A fitted model's guesses for possibly hypothetical materials (not simulated directly):

We ran ML-DFT (r2SCAN) on La$_2$YTa$_3$O$_{12}$ (space group C2/c, No. 15) and found that its electronic permittivity is 4.32. When AgNb$_3$O$_8$ (space group Ibam, No. 72) is calculated with ML-DFT (r2SCAN), the electronic permittivity is 6.60.